Properties predicted by machine learning for known or invented materials (not calculations):

Calculations on amorphous alumina with a crystalline V3Zr metal gate with ML-r²SCAN (remark: a learned potential made the glass) yield an unrelaxed work of adhesion of 3.89 J/m^2.
With ML-r²SCAN, we obtain for amorphous alumina with a Re3Y metal gate, with 2 O/nm² at the interface (remark: a learned potential made the glass) an unrelaxed work of adhesion of 3.01 J/m^2.